Estimates, from a fitted model

For each compound: ML-estimated C11 [GPa]; ML-estimated thermal conductivity λ [W/(m K)]; ML-estimated bulk modulus [GPa]
Rb3OsIBr6 = 19.2, 0.481, 12
La15ErGe13 = 106, 0.97, 62
cubic Zn0.74Fe0.18Mg0.06Mn0.02Al1.99O4 (Fd-3m) = 290, 7.8, 210
ErY4PO10 = 248, 2.31, 150
Mn0.92Al0.08 = 167, 7.5, 120
Ca3GaN3 = 157, 4.28, 90
Fe13P = 228, 19.5, 160
H2BaMnV2O8 = 118, 1.79, 59